Learned estimates of DFT results for real and hypothetical materials:

When 1L MoS2 in contact with As (0001) is calculated with ML-r2SCAN+rVV10, the Wad (unrelaxed) is 0.28 J m⁻².
When Cu2BeSiSe4 (#82) is calculated with ML-r2SCAN+rVV10, the shear modulus is 38.4 GPa.
We ran ML-HSE06 on Na2TiN2 (#15) and found that its estimated E_gap is 2.73 eV.
When a PdSb2/SiGe (110) Schottky junction is calculated with ML-r2SCAN with HSE06 band edges (remark: this method failed a lab check), the n-type Schottky barrier height is 0.83 eV.
We ran ML-r2SCAN on a solid solution of beryllium in tantalum at a temperature of 750 K and found that its intergranular segregation free energy is -1.79 eV.
When the CoFeO3 (01-12) surface (#167) is calculated with ML-r2SCAN+U, the surface energy γ is 1.52 J m⁻².
We ran ML-r2SCAN+rVV10 on Ag2CdSnSeTe3 (#8) and found that its hole mass is 0.47 mₑ.
When TaBSe (#166) is calculated with ML-r2SCAN+rVV10, quasi-harmonic to first order, the average linear CTE at 300 K (r2SCAN) is 6.9 10⁻⁶/K.
We ran ML-r2SCAN on the (211) surface of Sr3Rh2 (P4/mbm) and found that its work function φ is 2.55 eV.
We ran ML-r2SCAN on Ta3VOs4Ir4Zn4 (#215) and found that its estimated E_gap is 0.00 eV.
When amorphous Si87Mg13 oxynitride with 48% N is calculated with ML-r2SCAN+rVV10 (remark: a learned potential made the glass), the Young modulus is 155 GPa.
We ran ML-r2SCAN+rVV10 and HSE06 on Sr2MgSe3 (#36) and found that its electronic contribution to the dielectric constant is 4.43.